Output of a DFT surrogate for real and hypothetical materials (not simulated directly)

With ML-r²SCAN+rVV10 with HSE06 band edges, we obtain for Ru (0001) (P63/mmc)/Ag2O3 (010) (Fdd2) (remark: this method failed a lab check) an n-type SBH of 0.34 eV. With ML-r²SCAN+rVV10 with HSE06 band edges, we obtain for Cu (111) (Fm-3m)/SrNiF6 (11-20) (R-3m) (remark: this method failed a lab check) an n-type SBH of 0.55 eV.